Machine-learning estimates, not calculations

estimated r²SCAN+rVV10 predicts that L12 CuAu3 (100) deposited on tetragonal HgCdTe2 (001) [zincblende (100)] (remark: this method failed a lab check: work of separation) has a work of separation (WoS) of 1.03 J m-2. estimated r²SCAN+rVV10 predicts that I4/mcm Ta5Si3(110) on Fm-3m DyH2(110) has a work of separation (WoS) of 2.56 J m-2. estimated r²SCAN+rVV10 predicts that orthorhombic cobalt monoboride (110) deposited on cubic HfRu (111) has a work of separation (WoS) of 5.26 J m-2. estimated r²SCAN+rVV10 predicts that cubic cadmium sulfide (110) deposited on cubic lutetium titanate (110) has a work of separation (WoS) of 0.5 J m-2. estimated r²SCAN+rVV10 gives antiperovskite Ti3InN (100) deposited on hexagonal AuSn (10-10) a work of separation (WoS) of 2.42 J m-2. estimated r²SCAN+rVV10 predicts that cubic iron (110) deposited on cubic LaRu2 (110) has a work of separation (WoS) of 3.88 J m-2. estimated r²SCAN+rVV10 predicts that tetragonal InGaP2 (100) [zincblende (110)] deposited on orthorhombic LiC (011) has a work of separation (WoS) of 0.55 J m-2. estimated r²SCAN+rVV10 predicts that tetragonal niobium tetratelluride (100) deposited on monoclinic HgCdO2 (100) (remark: this method failed a lab check: work of separation) has a work of separation (WoS) of 0.52 J m-2.